According to ML-HSE06 + spin-orbit coupling, the SiGe (21.875% Ge)/SiGe (53.125% Ge) heterojunction grown on Si0.5Ge0.5(001) (remark: this method failed a lab check) has a conduction band offset Ec(second layer) − Ec(first layer) of 0.3 eV.
At the ML-HSE06 + spin-orbit coupling level, the In0.3125Ga0.6875As0.5P0.5/InPSb (12.5% Sb) heterojunction grown on GaSb(110) (remark: this method failed a lab check) shows a conduction band offset Ec(second layer) − Ec(first layer) of 0.2 eV.
At the ML-HSE06 + spin-orbit coupling level, the AlAsSb (6.25% Sb)/In0.125Ga0.875As0.3125Sb0.6875 heterojunction grown on AlAs0.8125P0.1875(001) (remark: this method failed a lab check) shows a conduction band offset Ec(second layer) − Ec(first layer) of 0.0 eV.
At the ML-HSE06 + spin-orbit coupling level, In0.4375Al0.5625As0.625P0.375/In0.25Ga0.75As0.5P0.5 on GaAs(001) (remark: this method failed a lab check) shows a conduction band offset Ec(second layer) − Ec(first layer) of -0.2 eV.
According to ML-HSE06 + spin-orbit coupling, the InGaAs (93.75% In)/In0.125Al0.1875Ga0.6875Sb heterojunction grown on In0.125Ga0.875Sb(110) (remark: this method failed a lab check) has a conduction band offset Ec(second layer) − Ec(first layer) of 1.1 eV.
At the ML-HSE06 + spin-orbit coupling level, the MgS0.5625Se0.1875Te0.25/In0.125Al0.625Ga0.25As0.4375Sb0.5625 heterojunction grown on InP(001) (remark: this method failed a lab check) shows a conduction band offset Ec(second layer) − Ec(first layer) of 0.0 eV.
At the ML-HSE06 + spin-orbit coupling level, the In0.125Al0.6875Ga0.1875N/MgZnO (31.25% Mg) heterojunction grown on Mg0.3125Zn0.6875O(0001) (remark: this method failed a lab check) shows a conduction band offset Ec(second layer) − Ec(first layer) of -0.3 eV.
According to ML-HSE06 + spin-orbit coupling, Al0.75Ga0.25N/In0.3125Al0.25Ga0.4375N on AlN(0001) (remark: this method failed a lab check) has a conduction band offset Ec(second layer) − Ec(first layer) of -1.5 eV.
At the ML-HSE06 + spin-orbit coupling level, the InAsP (81.25% P)/AlGaAs (12.5% Al) heterojunction grown on AlAs0.4375Sb0.5625(001) (remark: this method failed a lab check) shows a conduction band offset Ec(second layer) − Ec(first layer) of 0.0 eV.
According to ML-HSE06 + spin-orbit coupling, the InAlAs (81.25% In)/MgS heterojunction grown on ZnS0.25Te0.75(110) (remark: this method failed a lab check) has a conduction band offset Ec(second layer) − Ec(first layer) of 0.9 eV.
At the ML-HSE06 + spin-orbit coupling level, Si0.71875Ge0.28125/Si0.25Ge0.75 on Si(110) (remark: this method failed a lab check) shows a conduction band offset Ec(second layer) − Ec(first layer) of 0.1 eV.
At the ML-HSE06 + spin-orbit coupling level, the GaAsSb (62.5% Sb)/In0.625Ga0.375As0.625Sb0.375 heterojunction grown on InP(001) (remark: this method failed a lab check) shows a conduction band offset Ec(second layer) − Ec(first layer) of -0.4 eV.